Estimates, from a fitted model

Columns: ML-estimated band gap [electron volts]; ML-estimated atomic volume Ω [Å³ per atom]; ML-estimated thermal conductivity [W/(cm K)]; ML-estimated Young's modulus [GPa]; ML-estimated highest phonon frequency [wavenumbers]
CuLi3Nb2Se12: 1.1 23 0.0148 39.5 364
P3Rb2Se9Si: 2.4 28 0.0069 22.7 572
GeK2O6Te: 4.1 13.9 0.0365 102 787
Ag2Br2Cl2Cu: 1.6 24 0.00450 19.5 308
Ca2NbNdO6: 3.9 13.5 0.0194 177 754
Cs2HfO3: 4.9 21 0.0123 59 638
orthorhombic Ag2CdGeSe4: 1.4 26 0.0053 39.6 277
Cu0.2Ag3.8H6SbN2IF6: 2.7 13.9 0.00463 22.5 1946